Output of a DFT surrogate for possibly hypothetical materials (not simulated directly)

Formula  Theory  Remark  Result
Cmc21 SrBi2Ta2O9(100) on P-3m1 La2O2Se(01-11)  ML-r²SCAN+rVV10 with HSE06 band edges  -  valence band offset (SrBi2Ta2O9 relative to La2O2Se) -1.78 eV
Fm-3m RbCl(100) on I-42d AgInTe2(001)  ML-r²SCAN+rVV10 with HSE06 band edges  -  valence band offset (RbCl relative to AgInTe2) -1.67 eV
Fm-3m Cs2GeF6(111) on Fm-3m GeTe(100)  ML-r²SCAN+rVV10 with HSE06 band edges  -  valence band offset (Cs2GeF6 relative to GeTe) -5.45 eV
monoclinic InTaO4 (010) covered by orthorhombic GdScO3 (110)  ML-r²SCAN+rVV10 with HSE06 band edges  4f levels left out  valence band offset (GdScO3 relative to InTaO4) 0.60 eV